Rough figures, taken from calculations and perturbed at random.

The approximate r2SCAN meta-GGA value of the E(solute at interface) − E(solute in bulk Al0.25Ga0.75As) for P in place of As at the interface of Al0.25Ga0.75As on GaAs(001) (1.56×10¹⁴ per cm²) is -0.04 eV.
With the approximate PBE0 functional, the (2−/0) transition level above the valence band for interstitial O in beta-Ga2O3 (C2/m) works out to 3.82 eV.
Turning to Sn interstitial migration in 3C-silicon carbide (q = +2) (remark: The final single points moved r2SCAN's barrier by +0.29 eV, so it depends on the k-points, or on which electronic state a run finds; In r2SCAN another form that isn't compact lies up to 0.3 eV below the one that the barrier counts from; At the lowest form or the saddle a carrier is only weakly bound, and spreads over much of the supercell; At the highest saddle the closed shell isn't the lowest electronic state), the approximate HSE06 hybrid DFT energy barrier for three-dimensional migration amounts to 4.12 eV.
Question: For a MgSe0.125Te0.875/CdSe0.375Te0.625 heterostructure, coherently strained to (110)-oriented MgTe, what is the conduction band lineup (second layer measured from the first layer) in approximate HSE06 + SOC? Answer: -1.1 eV.
Approximate r²SCAN+rVV10 with HSE06 band edges conduction band lineup (film measured from the substrate) for the R-3c Al2O3(01-12)/P6_3/mmc BaNiO3(11-20) heterojunction: 5.1 eV.
Modelling the C-doped Cu Σ5(210) grain boundary (interstitial site 3, 2× cell) with approximate HSE06 (Ansatz, on a learned potential's structure, coarse mesh), one finds that the segregation energy per point defect is about -1.33 eV.
We report the approximate HSE06 hybrid DFT metastable (1+/2+) double donor level below the conduction band for a defect pair of a N substitutional on O and an Y substitutional on Ti in anatase titanium dioxide as about 2.24 eV.
If approximate HSE06 hybrid DFT is used for a defect pair of a B substitutional on Al and the H interstitial in 2H-aluminum nitride, the resulting metastable (1−/0) acceptor level below the conduction band is 1.68 eV.
Approximate r2SCAN meta-GGA predicts the binding energy of the complex for (Ca_Al-Ge_Al)•• formed from Ca_Al• + Ge_Al• (positive if bound) for a defect pair of a Ca substitutional on Al and a Ge substitutional on Al in sapphire (alumina) to be 0.0 eV.
